# Surrogate-model predictions for materials that may not exist

Task: estimate the ML-r2SCAN+rVV10 with HSE06 band edges result for interstitial Te in Rb2SrThZnTe5 (Pmn21) (remark: further charges may be stable).
Answer: transition level above valence band (+1/0) 0.35 eV

Task: estimate the ML-r2SCAN result for K2IO4 (Pnma, no. 62).
Answer: predicted band gap 1.19 eV

Task: estimate the ML-r2SCAN result for V2PHO6F2 (Pmna, no. 53).
Answer: electronic permittivity by r2SCAN 3.65

Q: What does ML-r2SCAN with hybrid band edges give for amorphous Y0.9Al0.1S1.29N0.14 on 4H-SiC (remark: a learned potential made the glass; this method failed a lab check)?
A: The electron barrier is 0.00 eV.

Q: What does ML-r2SCAN give for the (201) surface of Pd3As3Bi4 (P4/m)?
A: The surface energy is 0.51 J/m2.

Task: estimate the ML-r2SCAN result for MgCo on amorphous SiO2 (remark: a learned potential made the glass).
Answer: unrelaxed work of separation 1.08 J/m²

Task: estimate the ML-r2SCAN+rVV10 result for the interface between Pd(001) and Si-terminated Mo3Si(110) (remark: this method failed a lab check).
Answer: work of separation 4.29 J/m²

Task: estimate the ML-r2SCAN result for the (100) CuCr3TeS4 surface (Pna2_1, no. 33).
Answer: work function 5.32 eV

Task: estimate the ML-r2SCAN result for the neutral gadolinium vacancy in Gd21TaTi2Pt10 (P6_3mc, no. 186) (μ_Gd at the Gd-rich limit).
Answer: formation energy 1.78 eV

Task: estimate the ML-r2SCAN+rVV10 result for amorphous Hf47Y30Zr12Ti11 oxide (remark: a learned potential made the glass).
Answer: density 7.20 g/cm³

Task: estimate the ML-r2SCAN+rVV10 result for a film of ScSb(100) (Fm-3m) on ZnSe(100) (F-43m) (remark: this method failed a lab check).
Answer: work of separation 0.79 J/m²

Q: What does ML-r2SCAN give for La31Zr (Pm-3m, no. 221)?
A: The bulk modulus is 23.5 GPa.

Task: estimate the ML-r2SCAN result for the neutral oxygen vacancy in Mg3Al3SbSi2O14 (P321, no. 150) (μ_O at the O-rich limit).
Answer: formation energy 4.37 eV

Q: What does ML-r2SCAN+U give for Sc3PbO6 (R-3, no. 148)?
A: The formation energy is -3.14 eV/atom.

Task: estimate the ML-HSE06 result for the (100) CuCd2(AsO4)2 surface (P-1, no. 2) (from the bulk band edges).
Answer: ionization potential 8.20 eV

Q: What does ML-r2SCAN+rVV10 with HSE06 band edges give for Pnma CaZrO3(100) on I4/mmm Ba2HfS4(001)?
A: The valence offset (film less substrate) is -1.75 eV.

Task: estimate the ML-r2SCAN+U and HSE06 result for MgVHf2O6 (C2/c, no. 15).
Answer: static dielectric constant 11.7

Task: estimate the ML model of the study of adsorption in HSE06 (starting from r2SCAN's structures) result for the (110) Pt3Ag2B surface (Cmcm, no. 63).
Answer: adsorption energy of O by HSE06 1.35 eV

Task: estimate the ML-r2SCAN result for LaTiNbO6 (P312, no. 149).
Answer: bulk modulus 149 GPa

Q: What does ML-evGW0 give for Ag2MgIn2S5 (C222_1, no. 20)?
A: The predicted band gap is 2.24 eV.

Q: What does ML-HSE06 give for GdYO2Se (P3m1, no. 156)?
A: The predicted band gap is 3.12 eV.

Q: What does ML-r2SCAN+rVV10 give for a film of YRh2(100) (Fd-3m) on ZnF2(110) (P4_2/mnm) (remark: this method failed a lab check)?
A: The work of separation is 1.95 J/m².

Q: What does ML-r2SCAN+rVV10 give for the (11-20) Mg3AlAsPo3 surface (R-3c, no. 167)?
A: The ionization potential is 4.85 eV.

Q: What does ML-r2SCAN give for Rb3Pa3V4P2O24 (P-1, no. 2)?
A: The shear modulus is 20.7 GPa.

Task: estimate the ML-r2SCAN+D4 result for Bi2OS2 (R-3m, no. 166).
Answer: formation energy -0.67 eV/atom

Q: What does ML-r2SCAN with HSE06 band edges give for a substitutional bismuth impurity at the oxygen site in BaLa2In2O7 (P4_2/mnm, no. 136) (optimal growth conditions for forming the defect) (remark: further charges may be stable)?
A: The formation energy with Fermi level in mid gap is 3.70 eV.

Q: What does ML-r2SCAN with HSE06 band edges give for Cs on Ba's site in BaMg5Sb4 (P-3m1) (remark: further charges may be stable)?
A: The transition level above valence band (0/-1) is 0.01 eV.

Task: estimate the ML-r2SCAN with HSE06 band edges result for a substitutional lithium impurity at the strontium site in Aurivillius-phase strontium bismuth niobate (Cmc2_1, no. 36) (optimal growth conditions for forming the defect) (remark: further charges may be stable).
Answer: formation energy with Fermi level in mid gap 0.84 eV

Q: What does ML-r2SCAN+rVV10 give for NaTlZrBr6 (P-31c, no. 163)?
A: The hole mass is 0.73 m_e.

Task: estimate the ML-r2SCAN+rVV10 result for amorphous 50Lu2O3-31.8La2O3-18.2SiO2 (mol%) (remark: a learned potential made the glass).
Answer: formation energy -3.67 eV/atom

Task: estimate the ML-HSE06 + SOC result for GaAs0.5P0.5/GaAs0.3125P0.6875 on GaP(001) (remark: this method failed a lab check).
Answer: hole barrier from the first layer into the second 0.12 eV

Q: What does ML-HSE06 + SOC give for the In0.3125Al0.0625Ga0.625P–In0.5Al0.5As0.3125P0.6875 heterointerface on a (001) Al0.375Ga0.625As substrate (remark: this method failed a lab check)?
A: The electron barrier from the first layer into the second is -0.04 eV.